ML-DFT (r2SCAN) predicts that CoSr2NiBa2 [P42/mnm] has a largest atomic moment of 1.45 μB.

ML-DFT (r2SCAN) predicts that monoclinic Ca3B2As4 [P21/c] (at 300 K) has a tunnelling percent of conductivity of 10.5.

ML-DFT (r2SCAN) gives YAg2Sn18Ir2Pd [P1] a resistivity times mean free path along worst axis of 42.0 ×10⁻¹⁶ Ω m².

ML-r2SCAN with HSE06 band edges predicts that a substitutional oxygen impurity at the phosphorus site (OP) in monoclinic Zn2Ge2As3P [C2] (in the growth that favours it most) (remark: further charges may be stable) has a formation energy with Fermi level at valence band top (charge 0) of 2.10 eV.